# Output of a DFT surrogate for known or invented materials (not calculations)

The (100) surface plane of Na<sub>2</sub>Ga<sub>2</sub>SiP<sub>4</sub> (P-42<sub>1</sub>m) was studied in ML-r2SCAN meta-GGA, where its ionization energy equals 4.53 eV. Within ML-r2SCAN meta-GGA, Au solute in Cu at 400 K is found to have an intergranular segregation free energy of -0.34 eV. Within ML-r2SCAN+rVV10, Cu(001)/Mo-terminated Mo<sub>2</sub>B(001) (remark: this method failed a lab check) is found to have a work of separation W<sub>sep</sub> of 4.14 J/m². the ScIn<sub>3</sub>/Si(100) interface, with Zn segregation was studied in ML-r2SCAN meta-GGA, where its interfacial energy equals 0.68 J/m². Within ML-r2SCAN meta-GGA, HfVO<sub>3</sub> (Cc) is found to have a rigidity modulus of 81 GPa. Within ML-r2SCAN meta-GGA, RhPd2Al (P4/mmm) is found to have a formation energy from the elements of -0.52 eV atom⁻¹. Within ML-r2SCAN with HSE06 band edges, a H interstitial defect in Ag<sub>2</sub>BeGeSe<sub>4</sub> (I-4) (at the chemical potential limit most favorable to the defect) (remark: further charges may be stable) is found to have a midgap formation energy of 1.57 eV. Within ML-HSE06 + spin-orbit coupling, In0.25Al0.75P0.4375Sb0.5625/In0.8125Ga0.1875As on Al0.625Ga0.375As(110) (remark: this method failed a lab check) is found to have a valence band step from In<sub>0.8125</sub>Ga<sub>0.1875</sub>As to In<sub>0.25</sub>Al<sub>0.75</sub>P<sub>0.4375</sub>Sb<sub>0.5625</sub> of 0.01 eV. Within ML-HSE06 hybrid DFT, SrZrGe<sub>2</sub>O<sub>7</sub> (C2) is found to have an ε<sub>∞</sub> of 3.27. Within ML-r2SCAN meta-GGA, the (310) surface plane of HfTi<sub>2</sub>O<sub>6</sub> (Pbcn) is found to have a γ<sub>surf</sub> of 1.28 J/m². The (112) surface plane of Pt<sub>2</sub>CoIn (I4/mmm) was studied in ML-r2SCAN meta-GGA, where its electron work function equals 4.73 eV. Within ML-r2SCAN meta-GGA, NaLiNb<sub>2</sub>Al<sub>4</sub>N<sub>8</sub> (Pmn2<sub>1</sub>) is found to have a bulk modulus K of 142 GPa.